{"formula": "monolayer InSe on Cd(0001)", "xc": "ML-r²SCAN+rVV10", "unrelaxed work of separation [J/m²]": 0.37}
{"formula": "Bi (01-12)/1L MoSe₂ junction", "xc": "ML-r²SCAN+rVV10", "unrelaxed work of separation [J/m²]": 0.36}
{"formula": "monolayer PdSe2 on NiSi2(110)", "xc": "ML-r²SCAN+rVV10", "unrelaxed work of separation [J/m²]": 1.46}
{"formula": "Zn (0001)/1L SnSe₂ junction", "xc": "ML-r²SCAN+rVV10", "unrelaxed work of separation [J/m²]": 0.65}
{"formula": "monolayer ZrS2 on Ta2Se", "xc": "ML-r²SCAN+rVV10", "unrelaxed work of separation [J/m²]": 0.43}
{"formula": "Cu₃Au (111)/1L WSi₂N₄ junction", "xc": "ML-r²SCAN+rVV10", "unrelaxed work of separation [J/m²]": 0.45}
{"formula": "monolayer PtTe2 on PdBi2", "xc": "ML-r²SCAN+rVV10", "unrelaxed work of separation [J/m²]": 0.46}
{"formula": "WSi₂ (110)/1L MoSe₂ junction", "xc": "ML-r²SCAN+rVV10", "unrelaxed work of separation [J/m²]": 0.84}